{"compound": "wurtzite-type AlN (10−10) covered by Hf (0001)", "method": "ML-r2SCAN+rVV10", "remark": "this method failed a lab check", "work of separation [J m⁻²]": 3.08}
{"compound": "In(101) on Al-ended Ti2AlC(0001) (211 MAX structure)", "method": "ML-r2SCAN+rVV10", "remark": "this method failed a lab check", "work of separation [J m⁻²]": 1.49}
{"compound": "ζ-Fe2N-type Mo2C (111) covered by Al (111)", "method": "ML-r2SCAN+rVV10", "remark": "this method failed a lab check", "work of separation [J m⁻²]": 3.22}
{"compound": "rock salt-type KBr (001) covered by Pt (001)", "method": "ML-r2SCAN+rVV10", "remark": "this method failed a lab check", "work of separation [J m⁻²]": 0.63}
{"compound": "Ag(111) on InTaO4(−111) (wolframite structure)", "method": "ML-r2SCAN+rVV10", "remark": "this method failed a lab check", "work of separation [J m⁻²]": 0.85}
{"compound": "Pt(111) on VB(101) (CrB structure)", "method": "ML-r2SCAN+rVV10", "remark": "this method failed a lab check", "work of separation [J m⁻²]": 4.62}
{"compound": "Si-terminated A15-type V3Si (111) covered by RuAl (110)", "method": "ML-r2SCAN+rVV10", "remark": "this method failed a lab check", "work of separation [J m⁻²]": 4.14}
{"compound": "molybdite-type MoO3 (100) covered by CuZn (110)", "method": "ML-r2SCAN+rVV10", "remark": "this method failed a lab check", "work of separation [J m⁻²]": 0.82}
{"compound": "Al-terminated 211 MAX-type Ta2AlC (0001) covered by Hf (0001)", "method": "ML-r2SCAN+rVV10", "remark": "this method failed a lab check", "work of separation [J m⁻²]": 3.88}
{"compound": "TiN(001) on IrSi(011) (MnP structure)", "method": "ML-r2SCAN+rVV10", "remark": "this method failed a lab check", "work of separation [J m⁻²]": 1.96}
{"compound": "zircon-type YPO4 (100) covered by V (110)", "method": "ML-r2SCAN+rVV10", "remark": "this method failed a lab check", "work of separation [J m⁻²]": 1.26}
{"compound": "TaN-terminated ε-Fe2N-type Ta2N (−12−11) covered by Pt (111)", "method": "ML-r2SCAN+rVV10", "remark": "this method failed a lab check", "work of separation [J m⁻²]": 5.07}
{"compound": "Si-terminated W5Si3-type Mo5Si3 (110) covered by CuZn (110)", "method": "ML-r2SCAN+rVV10", "remark": "this method failed a lab check", "work of separation [J m⁻²]": 2.68}
{"compound": "Co(0001) on SrVO3(110) (cubic perovskite structure)", "method": "ML-r2SCAN+rVV10", "remark": "this method failed a lab check", "work of separation [J m⁻²]": 1.48}
{"compound": "B-terminated aluminium diboride-type HfB2 (0001) covered by Pt (001)", "method": "ML-r2SCAN+rVV10", "remark": "this method failed a lab check", "work of separation [J m⁻²]": 5.02}
{"compound": "ZrO2 (001) (tetragonal zirconia type) covered by TiN (001)", "method": "ML-r2SCAN+rVV10", "remark": "this method failed a lab check", "work of separation [J m⁻²]": 1.19}
{"compound": "rutile-type SnO2 (100) covered by Ru (0001)", "method": "ML-r2SCAN+rVV10", "remark": "this method failed a lab check", "work of separation [J m⁻²]": 2.23}
{"compound": "scheelite-type SrMoO4 (112) covered by TiAl (101)", "method": "ML-r2SCAN+rVV10", "remark": "this method failed a lab check", "work of separation [J m⁻²]": 1.46}
{"compound": "Pd(111) on TaN-ended TaN(11−21) (ε-TaN structure)", "method": "ML-r2SCAN+rVV10", "remark": "this method failed a lab check", "work of separation [J m⁻²]": 3.58}
{"compound": "matlockite-type LaOCl (001) covered by CuPd (110)", "method": "ML-r2SCAN+rVV10", "remark": "this method failed a lab check", "work of separation [J m⁻²]": 0.64}
{"compound": "Pb-terminated tetragonal perovskite-type PbTiO3 (100) covered by Li (110)", "method": "ML-r2SCAN+rVV10", "remark": "this method failed a lab check", "work of separation [J m⁻²]": 1.06}
{"compound": "delafossite-type PtCoO2 (01−12) covered by Bi (0001)", "method": "ML-r2SCAN+rVV10", "remark": "this method failed a lab check", "work of separation [J m⁻²]": 0.93}
{"compound": "rock salt-type ScN (001) covered by Al (111)", "method": "ML-r2SCAN+rVV10", "remark": "this method failed a lab check", "work of separation [J m⁻²]": 1.30}
{"compound": "cubic perovskite-type KMgF3 (110) covered by Pd (001)", "method": "ML-r2SCAN+rVV10", "remark": "this method failed a lab check", "work of separation [J m⁻²]": 0.62}